Machine-learning estimates, not calculations

monoclinic HfO2, complex of C at an O site and Mn at a Hf site by ML-estimated HSE06 (remark: shallow levels aren't counted) -> ε(+4/+3) − E_V 2.08 eV
β-Si3N4, B at a Si site paired with Sn on the Si site by estimated HSE06 -> charge-conserving binding energy for B_Si(0) + Sn_Si(0) → B_Si–Sn_Si(0) 0.32 eV
Si2N2O in Cmc21, Al substituting for Si next to substitutional Lu on the Si sublattice by surrogate HSE06 -> binding energy for Al_Si(-1) + Lu_Si(0) → Al_Si–Lu_Si(-1) 0.32 eV
cubic BN, Au on interstitial sites carrying total charge 0 by ML-predicted r2SCAN -> hopping barrier for long-range diffusion 1.41 eV
hafnon, HfSiO4, C on O's site next to a vacancy of O by surrogate HSE06 -> energy released by the reaction C_O(+1) + v_O(+2) → C_O–v_O(+3) 0.57 eV
In2O3, mobile interstitial Si carrying total charge +2, bixbyite by estimated HSE06 -> migration barrier 1.64 eV
Al2O3 in C2/m, C on Al moving with a neighbouring V_Al carrying total charge -2, θ-phase by ML-estimated HSE06 -> hopping barrier for long-range diffusion 3.3 eV
wurtzite GaN in P63mc, C_N-N_i complex by estimated HSE06 -> energy gain upon C_N(-1) + N_i(+1) → C_N–N_i(0) 1.38 eV
rutile SnO2, one Li atom in place of a host Sn atom and a vacancy on the O sublattice on neighbouring sites by estimated HSE06 -> neutral binding energy 5.48 eV
InGaZnO4 in P2/m, interstitial Te atom in the 0 charge state, ordered crystalline by ML-predicted r2SCAN -> migration barrier 0.66 eV
wurtzite AlN, Be_Al-Cr_i complex by ML-HSE06 (remark: shallow levels aren't counted) -> +3/+2 level relative to the VBM 0.15 eV
hexagonal La2O3, complex of substitutional silicon on the lanthanum sublattice and a titanium atom occupying a lanthanum site by ML-predicted HSE06 (remark: shallow levels aren't counted) -> energy of the +1/0 transition below the conduction band bottom 1.04 eV
diamond cubic Si, Be on Si's site next to Te on Si's site by surrogate HSE06 -> binding energy of the pair in charge state 0 2.09 eV
C, O interstitial, q = -2, diamond-cubic by estimated r2SCAN -> migration barrier 2.52 eV
rhombohedral LaAlO3, Cr interstitial paired with W substituting for La at nearest-neighbour distance by ML-HSE06 -> energy released by the reaction W_La(0) + Cr_i(+1) → W_La–Cr_i(+1) 1.66 eV
quartz (SiO2) in P3221, Ga_Si-H_i pair by ML-estimated HSE06 -> binding energy of the neutral pair 6 eV
GaSb in F-43m, 0 state of mobile interstitial Si, zinc-blende by ML-predicted r2SCAN -> migration barrier 0.57 eV
monoclinic ZrO2 in P21/c, complex of La replacing a Zr atom and a Fe atom at an interstitial site by ML-estimated HSE06 -> binding energy of the pair in charge state +1 0.71 eV
rutile GeO2, 1NN complex of In on the Ge sublattice with the Li-on-Ge substitution by estimated HSE06 -> binding energy of the pair in charge state -3 -0.42 eV
cubic Y2O3, Sn occupying one Y site paired with the N_i defect at nearest-neighbour distance by surrogate HSE06 (remark: shallow levels aren't counted) -> (-2/-3) level measured from the valence band maximum 4.66 eV
SiC in F-43m, Nb hopping via vacancies, 3C, on Si's site, paired with a vacancy of Si, charge 0 by estimated r2SCAN -> migration energy 5.08 eV
bixbyite Sc2O3, N_i defect in the first coordination shell of As substituting for O by estimated HSE06 (remark: shallow levels aren't counted) -> (+1/0) level measured from the valence band maximum 2.76 eV
ZnTe, O on Te moving with a neighbouring V_Te, q = +2, zinc-blende by surrogate HSE06 -> energy barrier for diffusion (excluding formation) 1.68 eV
InP in F-43m, migration of interstitial O, zinc-blende, charge -2 by ML-predicted r2SCAN -> migration barrier 1.79 eV
wurtzite BeO, W at a Be site paired with a Be vacancy by ML-estimated HSE06 -> pair binding energy at total charge 0 2.94 eV
wurtzite ZnO, 1NN complex of Cl on the O sublattice with the Ga-on-O substitution by estimated HSE06 (remark: shallow levels aren't counted) -> E(+2/0) − E_VBM 1.41 eV
zinc-blende SiGe, one Ru atom in place of a host Si atom adjacent to Sc at a site normally held by Si, an ordered alloy by ML-predicted HSE06 -> binding energy (positive if they attract) (Ru_Si(0) + Sc_Si(-1) → Ru_Si–Sc_Si(-1)) 0.16 eV
bulk 2H-MoS2, 1NN complex of interstitial Mo with Ge substituting for Mo by ML-estimated HSE06 -> binding energy (positive if they attract) (Ge_Mo(-2) + Mo_i(+2) → Ge_Mo–Mo_i(0)) 2.38 eV
GaP, +2 state of Ca atom at an interstitial site, zinc-blende by ML-predicted r2SCAN -> energy barrier for diffusion (excluding formation) 1.5 eV
fluorite CeO2, Si_Ce-C_i pair by ML-predicted HSE06 (remark: shallow levels aren't counted) -> E(+2/0) − E_VBM 2.85 eV
rutile TiO2, N_O-C_i complex by ML-HSE06 (remark: shallow levels aren't counted) -> position of the +8/+3 level above the VBM 1.21 eV
ZnS in F-43m, +1 state of the interstitial Hf atom, zinc-blende by ML-estimated r2SCAN -> migration barrier 1.24 eV